Surrogate-model predictions

ML-estimated r2SCAN+rVV10 predicts that Fm-3m YB12(100) on P6/mmm YB2(11-20) has a W_sep of 3.6 J m⁻².
ML-estimated r2SCAN+rVV10 predicts that A15 Nb3Te(110) on cubic PdCu3(110) has a W_sep of 4.5 J m⁻².
ML-estimated r2SCAN+rVV10 predicts that tetragonal TaRu(101) on cubic ScAl3(111) has a W_sep of 3.5 J m⁻².
ML-estimated r2SCAN+rVV10 gives WC-type ZrTe(11-20) on W5Si3-type V5Si3(110) a W_sep of 2.8 J m⁻².
ML-estimated r2SCAN+rVV10 predicts that tetragonal CuAlS2(101) on orthorhombic GeSe(001) has a W_sep of 0.4 J m⁻².
ML-estimated r2SCAN+rVV10 predicts that Tl(0001) in contact with YB-terminated YB2(11−21) (remark: this method has passed no lab check, and failed one on pairs that react) has a W_sep of 1.2 J m⁻².
ML-estimated r2SCAN+rVV10 predicts that R-3c Ba3W2O9(01-12) on Pna21 BiInO3(010) has a W_sep of 1 J m⁻².
ML-estimated r2SCAN+rVV10 gives NaCl-type InTe(100) on tetragonal Nb3B2(110) a W_sep of 2.5 J m⁻².
ML-estimated r2SCAN+rVV10 predicts that cubic Ti2C(110) on orthorhombic InOF(101) (remark: this method failed a lab check: work of separation) has a W_sep of 4.1 J m⁻².
ML-estimated r2SCAN+rVV10 predicts that Fm-3m Pb(100) on Cmcm ZrSi(001) has a W_sep of 1.5 J m⁻².
ML-estimated r2SCAN+rVV10 predicts that Na(110) on LaOBr(001) (matlockite structure) (remark: this method failed a lab check: a work of adhesion's change between two substrates) has a W_sep of 0.3 J m⁻².
ML-estimated r2SCAN+rVV10 predicts that Pnnm OsAs2(101) on Fm-3m GeTe(110) has a W_sep of 1.3 J m⁻².
ML-estimated r2SCAN+rVV10 gives monoclinic Hf2Te(001) on cubic Cu3VS4(100) (remark: this method failed a lab check: work of separation) a W_sep of 1.1 J m⁻².
ML-estimated r2SCAN+rVV10 gives CrSi2-type NbGe2(10-10) on orthorhombic Ni3B(010) a W_sep of 4 J m⁻².
ML-estimated r2SCAN+rVV10 predicts that Ce(001) on NiGe(011) (MnP structure) (remark: this method has passed no lab check, and failed one on pairs that react) has a W_sep of 3.1 J m⁻².
ML-estimated r2SCAN+rVV10 predicts that hexagonal Sr(10-10) on trigonal InSiTe3(0001) (remark: this method failed a lab check: work of separation) has a W_sep of 1.4 J m⁻².